Surrogate-model predictions

Crystal & Symmetry & Case & Method & Migration enthalpy [eV] \\
\hline
SiC & F-43m & N hopping via vacancies, 3C, on Si's site, paired with a vacancy of Si, charge -2 & estimated HSE06 & 5.71 \\